Machine-learning estimates for known or invented materials (not calculations):

We ran ML-r²SCAN on Mo5P4 (I4/m) and found that its least unscreened plasma energy over polarisations is 2.66 eV.

When SrZn2Pd2Sn2 (R-3m, No. 166) is calculated with ML-r²SCAN, the least unscreened plasma energy over polarisations is 2.89 eV.

We ran ML-r²SCAN on Mo2CrMn (P4/mmm, No. 123) and found that its least unscreened plasma energy over polarisations is 4.75 eV.

When RuPdAuAl (Pmmm) is calculated with ML-r²SCAN, the least unscreened plasma energy over polarisations is 3.93 eV.

We ran ML-r²SCAN on LaRuP (I4/mmm) and found that its least unscreened plasma energy over polarisations is 2.18 eV.

When Zr2CoRh (P4/mmm, No. 123) is calculated with ML-r²SCAN, the least unscreened plasma energy over polarisations is 3.63 eV.

We ran ML-r²SCAN on ScFeSi3 (C2/m, No. 12) and found that its least unscreened plasma energy over polarisations is 2.23 eV.

We ran ML-r²SCAN on Ca2Pd3GaGe4 (P-4m2, No. 115) and found that its least unscreened plasma energy over polarisations is 3.90 eV.